# Surrogate-model predictions (not first-principles results)

Calculations on the SrZr0.5Hf0.5O3/La0.5Bi0.5ScO3 interface, coherently strained to (001)-oriented PbHfO3 with an ML model of a dielectric-dependent hybrid+SOC (remark: this method failed a lab check) yield a conduction-band edge of La0.5Bi0.5ScO3 above that of SrZr0.5Hf0.5O3 of -1.2 eV.

Calculations on the KTaO3/AgTa0.5Nb0.5O3 interface, coherently strained to (001)-oriented KNbO3 with an ML model of a dielectric-dependent hybrid+SOC (remark: this method failed a lab check) yield a conduction-band edge of AgTa0.5Nb0.5O3 above that of KTaO3 of -0.3 eV.

Calculations on LaScO3/NaNbO3 on Ba0.5Pb0.5Zr0.5Ge0.5O3(001) with an ML model of a dielectric-dependent hybrid+SOC (remark: this method failed a lab check) yield a conduction-band edge of NaNbO3 above that of LaScO3 of -2.9 eV.

With an ML model of a dielectric-dependent hybrid+SOC, we obtain for PbSnO3/BaTiO3 on BaHf0.75Ti0.25O3(001) (remark: this method failed a lab check) a conduction-band edge of BaTiO3 above that of PbSnO3 of -0.1 eV.